Surrogate-model predictions for materials that may not exist (not simulated directly):

Within ML-DFT-r2SCAN, Ti4ZnAlC2 [P-6m2] is found to have an optical reflectivity R at 450 nm of 44.6 %.
Within ML-r2SCAN+rVV10, Hf2Cu3Ni3Te9 [Cmce] is found to have an optical reflectivity R at 450 nm of 35.1 %.
Within ML-DFT-r2SCAN, ScTi2Pd8 [No. 12] is found to have an optical reflectivity R at 450 nm of 55.7 %.
YCu4In6 [No. 121] was studied in ML-DFT-r2SCAN, where its optical reflectivity R at 450 nm equals 69.1 %.
Within ML-DFT-r2SCAN, V2NbSi6 [C2/m] is found to have an optical reflectivity R at 450 nm of 48.5 %.
Within ML-DFT-r2SCAN, Ti2Ag2Zn [No. 127] is found to have an optical reflectivity R at 450 nm of 53.2 %.
Within ML-r2SCAN+rVV10, In3Sn3Bi4Sb6 [No. 35] is found to have an optical reflectivity R at 450 nm of 77.3 %.
Within ML-DFT-r2SCAN, AcYNi2 [Amm2] is found to have an optical reflectivity R at 450 nm of 53.8 %.
Ba2Sc5Sb4 [No. 69] was studied in ML-DFT-r2SCAN, where its optical reflectivity R at 450 nm equals 36.9 %.
Sn2OsAs [No. 71] was studied in ML-DFT-r2SCAN, where its optical reflectivity R at 450 nm equals 50.1 %.
Co3Si2Ni4Ir6 [Pnma] was studied in ML-DFT-r2SCAN, where its optical reflectivity R at 450 nm equals 60.3 %.
Within ML-DFT-r2SCAN, V3Al11 [No. 71] is found to have an optical reflectivity R at 450 nm of 54.0 %.